Rough figures, taken from calculations and perturbed at random

[approximate hybrid DFT (HSE06)] gallium monoarsenide (GaAs), pair made of a nitrogen dopant on an arsenic site and gallium on the arsenic site: trap level E_t − E_v (-1/-2) = 0.83 eV
[approximate hybrid DFT (HSE06)] m-hafnium(IV) oxide, pair made of a titanium dopant on a hafnium site and a scandium dopant on a hafnium site (remark: the host may rearrange around Sc_Hf–Ti_Hf(+1)): E_b (positive = bound) for (Sc_Hf–Ti_Hf)[+1] from Sc_Hf[0] + Ti_Hf[+1] = -0.43 eV
[approximate hybrid DFT (HSE06)] wurtzite ZnO (space group P63mc), Na on Zn's site next to S on O's site: trap level E_t − E_v (+1/-1) = 0.99 eV
[approximate hybrid DFT (HSE06)] α-quartz silicon(IV) oxide (space group P3221), pair made of an interstitial lithium atom and a boron dopant on a silicon site: E_b (positive = bound) for (B_Si–Li_i)[+1] from B_Si[0] + Li_i[+1] = 0.1 eV
[approximate hybrid DFT (HSE06)] aluminum(III) oxide (Al2O3) (space group R-3c), interstitial phosphorus diffusion, corundum, +5 charge state (remark: r2SCAN's barrier changed by +0.91 eV from the smaller supercell to the larger, so it may not be converged in the cell's size): migration barrier for 3D diffusion = 3.41 eV
[approximate hybrid DFT (HSE06)] 4H-SiC (space group P63mc), Ga on Si's site next to Si on C's site (remark: Ga_Si–Si_C(+1) can rearrange into a lower defect; Ga_Si–Si_C can rearrange into a lower defect): trap level E_t − E_v (+1/0) = 0.48 eV
[approximate hybrid DFT (HSE06)] bixbyite yttrium sesquioxide, pair made of interstitial oxygen and a fluorine dopant on an oxygen site (remark: F_O–O_i(-1) has rearranged away from the named sites; F_O–O_i(-2) has rearranged away from the named sites; at or just beyond a band edge in HSE06): trap level E_t − E_v (-1/-2) = 6.66 eV
[approximate hybrid DFT (HSE06)] HfZrO4 (space group Pc), La on Zr's site next to Mg on Hf's site, an ordered alloy (remark: the host may rearrange around La_Zr–Mg_Hf(+2); the host may rearrange around La_Zr–Mg_Hf(+1)): trap depth E_c − E_t (+2/+1) = 5.35 eV
[approximate hybrid DFT (HSE06)] monoclinic zirconium(IV) oxide, pair made of a hafnium dopant on a zirconium site and a carbon dopant on an oxygen site: trap level E_t − E_v (+1/-2) = 2.75 eV
[approximate hybrid DFT (HSE06)] elemental silicon (Si), pair made of an interstitial oxygen atom and zinc at a substitutional site: E_b (positive = bound) for (Zn_Si–O_i)[-2] from Zn_Si[-2] + O_i[0] = -0.22 eV
[approximate hybrid DFT (HSE06)] aluminium nitride (AlN), pair made of a silicon dopant on an aluminum site and a beryllium dopant on an aluminum site (remark: at or just beyond a band edge in HSE06): trap level E_t − E_v (0/-2) = 6.07 eV
[approximate hybrid DFT (HSE06)] zinc-blende InP (space group F-43m), Be on In's site next to N on P's site: E_b (positive = bound) for (Be_In–N_P)[-1] from Be_In[-1] + N_P[0] = -0.51 eV